Surrogate-model predictions

Compound	Theory	Remark	Result
AuZn(110) with a δ-NbN(100) overlayer	ML-estimated r²SCAN+rVV10	-	interface separation energy 1.67 J m⁻²
P63/mmc CuS(0001) on Pnma MoO3(100)	ML-estimated r²SCAN+rVV10	this method failed a lab check: work of separation	interface separation energy 0.74 J m⁻²
RbHoS₂(0001) with a CaF₂(111) overlayer	ML-estimated r²SCAN+rVV10	-	interface separation energy 0.16 J m⁻²
Sr(001) on TiSi2(111) (C54 structure)	ML-estimated r²SCAN+rVV10	this method has passed no lab check, and failed one on pairs that react	work of interfacial separation per unit area 1.57 J m⁻²
P-3m1 Zr5Te6(11-20) on Fm-3m Rb2PbCl6(110)	ML-estimated r²SCAN+rVV10	this method failed a lab check: work of separation	interface separation energy 1.72 J m⁻²
corundum-structured Ga₂O₃(0001)–CuZn(110) interface	ML-estimated r²SCAN+rVV10	this method failed a lab check: a work of adhesion's change between two substrates	work of interfacial separation per unit area 1.42 J m⁻²
BaB₂Se₆(001) with a Mo(100) overlayer	ML-estimated r²SCAN+rVV10	this method failed a lab check: work of separation	interface separation energy 2.85 J m⁻²
LiGaO₂(010)–K(110) interface	ML-estimated r²SCAN+rVV10	this method failed a lab check: a work of adhesion's change between two substrates	work of interfacial separation per unit area 0.72 J m⁻²